Machine-learning estimates for known or invented materials

ML-r²SCAN with HSE06 band edges run on triclinic silver tungsten oxide Ag2W2O7 [P-1], W-site Cr (remark: further charges may be stable) finished: (-/0) defect level above the top of the valence band = 1.3 eV
ML-r²SCAN with HSE06 band edges run on Ti3GeO8 [C222], V on Ti's site (remark: further charges may be stable) finished: (-/0) defect level above the top of the valence band = 3.2 eV
ML-DFT-HSE06 run on Mg2ZnHgS4 [P-43m], S on Zn's site (remark: further charges may be stable) finished: (-/0) defect level above the top of the valence band = 2.0 eV
ML-DFT-HSE06 run on hexagonal gallium sulfide GaS [P6_3/mmc], S-site P (remark: further charges may be stable) finished: (-/0) defect level above the top of the valence band = 0.5 eV
ML-DD-RSH-CAM run on monoclinic As2Se3 [C2/m], As-site Ge (remark: further charges may be stable) finished: (-/0) defect level above the top of the valence band = 0.5 eV
ML-DFT-HSE06 run on monoclinic magnesium tantalum nitride Mg2TaN3 [C2/m], N-site Pt (remark: further charges may be stable) finished: (-/0) defect level above the top of the valence band = 1.7 eV
ML-r²SCAN with HSE06 band edges run on trigonal GaScMnYO6 [P31m], Y-site Cr (remark: further charges may be stable) finished: (-/0) defect level above the top of the valence band = 2.4 eV
ML-r²SCAN with HSE06 band edges run on monoclinic Ac2SiO5 [C2/c], O vacancy defect (remark: further charges may be stable) finished: (-/0) defect level above the top of the valence band = 5.8 eV